Surrogate-model predictions

[surrogate HSE06] wurtzite BeO, W-on-Be substitution and the F_O substitutional defect side by side: binding energy (positive if they attract) (F_O(-1) + W_Be(-3) → F_O–W_Be(-4)) = 2.35 eV
[ML-predicted HSE06] orthorhombic Si2N2O, Ta on Si's site next to Zn on Si's site: pair binding energy at total charge +1 = 0.68 eV
[ML-estimated HSE06] α-alumina, complex formed by vanadium in an interstitial position and hydrogen in an interstitial position: complex binding energy (H_{i}[1−] + vanadium_{i}[1−] → (H_{i}–vanadium_{i})[2−], isolated defects minus complex) = 0.48 eV
[ML-predicted HSE06] bulk 2H-MoS2, Nb on Mo's site next to Ta on Mo's site: binding energy, neutral complex from neutral partners = -0.22 eV
[ML-predicted HSE06] alpha-quartz SiO2 (space group P3221), As on Si's site next to interstitial Cu (remark: shallow levels aren't counted): transition level for +2/+1 relative to the VBM = 2.25 eV
[surrogate HSE06] InGaZnO4 (space group P2/m), Re atom occupying a Zn site paired with Ta replacing a Zn atom, an ordered alloy: reaction energy gain for Re_Zn(+2) + Ta_Zn(+3) → Re_Zn–Ta_Zn(+5) = -1.52 eV
[ML-predicted r2SCAN] HfSiO4 (space group I41/amd), I on O moving with a neighbouring V_O in the +3 charge state, zircon-type: kinetic barrier to long-range diffusion = 3.03 eV
[ML-HSE06] ZrSiO4 (space group I41/amd), Se(O) diffusing via V(O) in charge state 0, zircon-type: activation energy for migration = 4.17 eV
[estimated HSE06] beta-Ga2O3 (space group C2/m), nearest-neighbor pair of Zn at a Ga site and substitutional B on the Ga sublattice: binding energy (positive if they attract) (Fermi level at the host's own trapped hole's level) = 0.23 eV
[estimated HSE06] monoclinic HfO2, Cu interstitial with Nb occupying one Hf site as its nearest neighbour: stabilization energy of the pair in Nb_Hf(0) + Cu_i(+1) → Nb_Hf–Cu_i(+1) = 0.32 eV
[ML-predicted r2SCAN] ZrO2 (space group P42/nmc), Cl migration by the vacancy mechanism, tetragonal, on O's site, paired with a vacancy of O, charge +1: migration barrier = 2.43 eV
[estimated HSE06] w-AlN, single C atom replacing Al with a single S atom replacing N as its nearest neighbour (remark: shallow levels aren't counted): thermodynamic charge transition level (0/-1) from the valence band = 4.33 eV
[ML-HSE06] diamond-cubic Ge, Ti_Ge substitutional defect next to substitutional Al on the Ge site: energy gain upon Al_Ge(-1) + Ti_Ge(0) → Al_Ge–Ti_Ge(-1) = -0.1 eV
[ML-predicted HSE06] C-type Sc2O3, Na on the Sc site next to Si at a Sc site: binding energy (positive if they attract) (Na_Sc(-2) + Si_Sc(-1) → Na_Sc–Si_Sc(-3)) = -0.08 eV
[estimated HSE06] beta-Si3N4 (space group P63/m), one C atom in place of a host Si atom with substitutional Sb on the Si site as its nearest neighbour: complex binding energy for total charge -5 = 0.13 eV
[surrogate HSE06] wurtzite GaN, Ag on Ga's site next to S on N's site: defect-pair binding energy for Ag_Ga(-2) + S_N(+1) → Ag_Ga–S_N(-1) = 1.41 eV